ML-r2SCAN gives Ba12InMn5 (Immm) a magnetisation of 0.026 T.
ML-r2SCAN+rVV10 predicts that monoclinic BeAl$_4$S$_7$ (C2, #5) has a Debye temperature of 459 K.
ML-r2SCAN+rVV10 gives tetragonal LiGaTe$_2$ (I$\bar{4}$2d, #122) (at T = 300 K) a lattice thermal conductivity of 5.9 W/(m K).
ML-r2SCAN gives TmCo2Sn2C (I4/mmm) a cohesive energy of 4.82 eV/atom.
ML-r2SCAN predicts that Ti5Fe4Tl2 (Cmmm) has a hydrostatic bulk modulus of 91 GPa.
ML-r2SCAN gives orthorhombic Mg$_2$Pd$_4$AlSb (Fmm2, #42) a daylight through a 10 nm film of 38.0 %.
ML-r2SCAN predicts that tetragonal YNi$_2$Ge$_2$ (P4/nmm, #129) has an absorption of a small sphere in water (700 to 1350 nm) of 7.09 μm²/μm³.
ML-r2SCAN gives monoclinic Pt$_6$Cu$_2$Zn (Pm, #6) a resistivity times mean free path along best axis of 8.3 ×10⁻¹⁶ Ω m².